To the reader: each result here is what a machine-learned model estimates the named functional would give, not a calculation or measurement. Some random noise has been added.

For a monovacancy with one Te and three Ga substituted in its first shell in α-Ge (remark: all defects neutral), the surrogate DFT-HSE06 overall binding energy is 4.1 eV.
Within surrogate DFT-HSE06, the Eb for neutral defects (isolated defects minus complex) for Se on Si's site next to interstitial vanadium in diamond cubic Si (Fd-3m) comes to 0.6 eV.
Note on an extra tantalum atom between lattice sites attached to a vacant site bordered by three C in substitutional positions in Ge (remark: all defects neutral): binding energy of the added interstitial with surrogate DFT-HSE06 is about 6.18 eV.
In the case of a substitutional Sr impurity at the Si site complexed with a substitutional Be impurity at the Ge site in zinc-blende SiGe (alloy with ordered site occupancy), the binding energy E_b (> 0 is attractive) for neutral pair from neutral constituents from surrogate DFT-HSE06 is 2.0 eV.
The surrogate DFT-HSE06 number for the E_b (positive means attraction) for neutral defects of the Al_{Ge}–Cd_{Ge} complex in zinc-blende Si0.5Ge0.5 (ordered mixed crystal) is about 0.46 eV.
Going by surrogate DFT-HSE06, the vacancy-dopant cluster binding energy (amount by which the neutral cluster lies below all its isolated neutral parts) for the dopant-decorated vacancy C3SeV in diamond-cubic Ge (Fd-3m) should be 2.8 eV.
